Predictions of a model fitted to DFT (not simulated directly):

## triclinic chromium zirconium oxide (CrZr7O16) in P1, (001) slab
ML-r²SCAN results
Cl adsorption energy (r2SCAN): -0.13 eV

## rhombohedral GeTe(11-20) on a rhombohedral Al2O3(0001) substrate
ML-r2SCAN+rVV10 with HSE06 band edges results
valence band offset (film relative to the substrate): 3.11 eV

## orthorhombic potassium niobium vanadium oxide (KNbV2O8) in Pnma, (011) slab, from the bulk band edges
ML-r²SCAN results
ionization potential (IP): 8.31 eV

## monoclinic C24H14O in P2_1, N_O center
ML-HSE06 results
remark: further charges may be stable
transition level ε(0/-1) measured from the VBM: 2.10 eV

## Cs4LiNp3O12 in P-1
ML-r²SCAN results
ΔE_f: -2.68 eV per atom

## amorphous Al22.4Ga21.5O36.4N19.6
ML-HSE06 results
remark: a learned potential made the glass
predicted band gap E_g including band-tail states: 3.47 eV

## monoclinic Mg15 S8 Se8 Sn1 in P2_1/m
ML-HSE06 results
electronic part of the relative permittivity (ε_el): 5.72

## Ge/CdS interface, strained to Ge (110)
ML-HSE06+SOC results
remark: this method failed a lab check
valence band offset (first layer relative to the second layer): 1.85 eV

## amorphous Al0.6Zr0.4O1.7/SiGe3 interface
ML-r2SCAN with hybrid band edges results
remark: a learned potential made the glass; this method failed a lab check
conduction band offset (insulator relative to the semiconductor): 2.26 eV

## Tc in Cu at 550 K
ML-r²SCAN results
segregation free energy at grain boundaries (ΔF_seg): -0.30 eV

## rhombohedral Ge1 Mg18 S13 Se6 in R-3, (10-11) slab
ML-r2SCAN+rVV10 results
specific surface energy: 0.74 J m-2

## tetragonal TiRu4BeGa2 intermetallic in P4/mmm
ML-r²SCAN results
incompressibility: 228 GPa

## Zr2SnGeSe8 in P2/m
ML-r²SCAN results
remark: without LO-TO splitting
highest Γ-point phonon frequency: 269 cm-1

## SrZr4Hg7Ge7N20 in P-1, (010) surface, from the bulk band edges
ML-HSE06 results
ionization potential (IP): 5.40 eV

## monoclinic La1 P2 Rb1 Si7 in Pm
ML-r²SCAN results
r2SCAN-BTE orientationally averaged lattice thermal conductivity at room temperature in the isotopically pure limit: 6.2 W/m-K

## tetragonal B2 C2 Ca1 in I4/mcm, Be_B center, in the growth that favours it most
ML-r2SCAN with HSE06 band edges results
remark: further charges may be stable
formation energy (E_F = E_g/2): 1.88 eV

## amorphous Ni50P22Co14Al14
ML-r²SCAN results
remark: a learned potential made the glass
dens.: 7.09 g/cc

## hexagonal technetium phosphide (TcP) in P-6m2, (0001) slab
ML-r²SCAN results
work function Φ: 5.26 eV

## monoclinic cesium lithium neptunium selenide (Cs2Li2NpSe4) in C2/m
ML-HSE06 results
predicted electronic band gap: 2.17 eV

## amorphous Si81Al19 oxynitride with 49% N
ML-r2SCAN+rVV10 results
remark: a learned potential made the glass
dens.: 2.82 g/cc

## Ba2Bi2O2S3 in C2/m, at 300 K
ML-r2SCAN+rVV10 results
lattice contribution to thermal conductivity in the isotopically pure limit: 1.81 W/m-K

## Mg3Mn2N4 in Pmmn, (001) surface
ML-r²SCAN results
work function Φ: 3.30 eV

## MgTe(11-20) on a ZrS2(0001) substrate
ML-r2SCAN+rVV10 with HSE06 band edges results
valence band offset (film relative to the substrate): 0.82 eV

## triclinic lanthanum vanadium tin arsenide (La3V4SnAs4) in P-1, (-112) slab
ML-r2SCAN+rVV10 results
work function Φ: 3.55 eV

## orthorhombic potassium uranium tantalum oxide (KUTaO6) in Imma
ML-r²SCAN results
CBM effective mass: 28 m₀

## film of AuAl2 on AlP(001)
ML-r2SCAN with HSE06 band edges results
remark: this method failed a lab check
φ_Bn: 0.81 eV

## InxGa1−xAs (x = 0.75)/InxAl1−xP (x = 0.375) interface, strained to InAs (001)
ML-HSE06+SOC results
remark: this method failed a lab check
conduction band offset (second layer relative to the first layer): 0.72 eV

## CdGe2I6 in P-31m
ML-r2SCAN+rVV10 results
CBM effective mass: 0.45 m₀

## monoclinic C4H6N6O in Cc
ML-r2SCAN+rVV10 results
shear modulus of elasticity: 8.1 GPa

## orthorhombic Au2 Cu2 In1 Pd4 Pr1 in Pmm2, (010) slab
ML-LDA results
work function Φ: 4.77 eV

## monoclinic As1 Cs1 Eu1 Te3 in P2_1/c, (102) slab
ML-r²SCAN results
ionization potential (IP): 3.15 eV

## Y in Al at 650 K
ML-r²SCAN results
segregation free energy at grain boundaries (ΔF_seg): -0.92 eV